Machine-learning estimates for real and hypothetical materials

junction between Ga₀.₃₇₅Al₀.₆₂₅N and Mg₀.₀₆₂₅Cd₀.₁₂₅Zn₀.₈₁₂₅O, (0001) orientation, at the in-plane lattice constant of Cd₀.₁₂₅Zn₀.₈₇₅O by ML-HSE06 with spin–orbit coupling (remark: this method failed a lab check) => conduction-band offset (second layer minus the first layer) -1.19 eV
junction between In₀.₉₃₇₅Al₀.₀₆₂₅As₀.₅₆₂₅P₀.₄₃₇₅ and In₀.₀₆₂₅Ga₀.₉₃₇₅As₀.₄₃₇₅Sb₀.₅₆₂₅, (001) orientation, at the in-plane lattice constant of In₀.₅₆₂₅Ga₀.₄₃₇₅As by ML-HSE06 with spin–orbit coupling (remark: this method failed a lab check) => conduction-band offset (second layer minus the first layer) 0.33 eV
junction between Ga₀.₈₇₅In₀.₁₂₅Sb and InAs, (001) orientation, at the in-plane lattice constant of InP by ML-HSE06 with spin–orbit coupling (remark: this method failed a lab check) => conduction-band offset (second layer minus the first layer) -0.94 eV
junction between In₀.₁₈₇₅Al₀.₆₂₅Ga₀.₁₈₇₅As and MgTe₀.₁₂₅S₀.₈₇₅, (001) orientation, at the in-plane lattice constant of GaAs by ML-HSE06 with spin–orbit coupling (remark: this method failed a lab check) => conduction-band offset (second layer minus the first layer) 0.08 eV